* Cl12 Lu1 Y7 (510) surface (C2/m, monoclinic): ML-r2SCAN+rVV10 E_vac − E_VBM 3.68 eV
* Mn3Sn2O7 (Cmc21), (110) surface, from the bulk band edges: ML-DFT (r2SCAN) E_vac − E_VBM 5.23 eV
* calcium ferrite-type strontium indium oxide, niobium dopant on an indium site: ML-r2SCAN with HSE06 band edges (remark: further charges may be stable) charge-state transition level (+/0) referenced to the VBM 3.47 eV
* Li2NiF4 (P4122), (110) surface: ML-r2SCAN+U E_vac − E_VBM 6.85 eV